Surrogate-model predictions

InGaZnO4 (space group P2/m), B on Zn's site next to interstitial O, an ordered alloy
functional: ML-HSE
remark: shallow levels aren't counted
transition level above valence band (+1/-1): 2.16 eV

beta-Ga2O3 (space group C2/m, monoclinic), Ta_Ga-Li_i
functional: estimated HSE
binding energy (positive if they attract) (Fermi level at the host's own trapped hole's level): -0.7 eV

corundum (Al2O3), Re_Al-Si_Al
functional: ML-predicted HSE
binding energy (positive if they attract) (Re_Al(-2) + Si_Al(-1) → Re_Al–Si_Al(-3)): 0.94 eV

wurtzite AlN (space group P6_3mc, hexagonal), Al_N-P_N
functional: ML-estimated HSE
remark: shallow levels aren't counted
transition level above valence band (+1/0): 3.19 eV

monoclinic ZrO2 (space group P21/c), Sr on Zr's site next to W on Zr's site
functional: estimated HSE
remark: shallow levels aren't counted
transition level above valence band (-2/-3): 5.2 eV

monoclinic HfO2 (space group P21/c), B on Hf's site next to a vacancy of Hf
functional: surrogate HSE
remark: shallow levels aren't counted
transition level above valence band (0/-1): 1.29 eV

wurtzite GaN (space group P63mc), S on N's site next to W on Ga's site
functional: surrogate HSE
remark: shallow levels aren't counted
transition level above valence band (+4/+3): 0.63 eV

4H-SiC, Ge_Si-Zn_C
functional: estimated HSE
binding energy (positive if they attract) (Ge_Si(0) + Zn_C(+2) → Ge_Si–Zn_C(+2)): 0.16 eV

cubic GaAs, nitrogen substituting for arsenic paired with a vanadium interstitial
functional: ML-predicted HSE
remark: shallow levels aren't counted
transition level above valence band (+1/0): 0.99 eV

alpha-quartz GeO2 (space group P3_121, trigonal), Ga_Ge-Li_i
functional: ML-predicted HSE
binding energy (positive if they attract) (between neutral defects): 5.18 eV

c-Si, manganese interstitial paired with a vanadium interstitial
functional: estimated HSE
binding energy (positive if they attract) (Mn_i(+1) + vanadium_i(+1) → Mn_i–vanadium_i(+2)): 0.64 eV

MgO (space group Fm-3m), interstitial Be next to interstitial F
functional: ML-HSE
remark: shallow levels aren't counted
transition level above valence band (+1/-1): 5.9 eV

h-BN, I_N-Ni_i
functional: estimated HSE
binding energy (positive if they attract) (between neutral defects): 1.92 eV

wurtzite ZnO, migration of the boron interstitial, 1+ charge state
functional: ML-predicted HSE
migration barrier: 1.16 eV